{"compound": "monoclinic Ca₂Ba₂Bi₃", "space_group": "C2/m", "method": "ML-r²SCAN+rVV10", "elastic constant C33 [GPa]": 49}
{"compound": "La2Sn4Ge2Ir2Ru5", "space_group": "P-3m1", "method": "ML-r²SCAN", "universal anisotropy index (5G_V/G_R + K_V/K_R − 6)": 0.25}